We used a machine-learned model to estimate what the named method would give for every value below; these are not calculations or measurements. Some random noise has been added.

Estimated binding energy (positive if they attract) (between neutral defects) for the Fe–Ta complex (Fe_{In}–Ta_{In}) in CuAu-I ordered In0.5Ga0.5As (P-4m2, no. 115, an ordered alloy) (ML-HSE06 hybrid DFT): 0.3 eV.
When interstitial Fe neighboring interstitial Ru in monoclinic zirconium oxide is treated with ML-HSE06 hybrid DFT, the binding energy (positive if they attract) (between neutral defects) is 1.05 eV.
For the binding energy Eb (positive means attraction) for neutral pair from neutral constituents of the arsenic-tungsten pair (As_{O}–W_{i}) in quartz-type GeO2, ML-HSE06 hybrid DFT yields 3.22 eV.
In the ML-HSE06 hybrid DFT description of the Al–P complex (Al_Sc–P_Sc) in cubic Sc₂O₃, the binding energy (positive if they attract) (between neutral defects) is 0.01 eV.
Our ML-HSE06 hybrid DFT estimate of the binding energy (positive if they attract) (between neutral defects) for In on Ga's site next to interstitial Ti in zinc-blende GaSb (F-43m) is about 0.8 eV.
